crystal & symmetry & system & method & remark & (+/0) charge transition level above the VBM [eV] \\
\hline
Zn3CdS4 (zinc cadmium sulfide) & I-42m & antisite S on the Cd sublattice & ML-r2SCAN+rVV10 with HSE06 band edges & further charges may be stable & 0.8 \\
K3LiGa4Se8 (potassium lithium gallium selenide) & I-42d & native Li interstitial & ML-HSE & further charges may be stable & 2.8 \\
BN & P63/mmc & P-on-N substitution & ML-r2SCAN+rVV10 with HSE06 band edges & further charges may be stable & 0.6 \\
HgAg4Si2S7 & Cc & Si monovacancy & ML-HSE & further charges may be stable & 0.5 \\
GaAlO3 (gallium aluminum oxide) & Pna21 & F-on-O substitution & ML-HSE & further charges may be stable & 5.3 \\
SrAl2O4 (strontium aluminum oxide) & P21/c & Y-on-Sr substitution & ML-r2SCAN with HSE06 band edges & further charges may be stable & 5.7 \\
BeS (beryllium sulfide) & R3m & native Be interstitial & ML-HSE & further charges may be stable & 3.3 \\
MgHg3Se4 (magnesium mercury selenide) & P-43m & Mn-on-Mg substitution & ML-r2SCAN+rVV10 with HSE06 band edges & further charges may be stable & 0.1 \\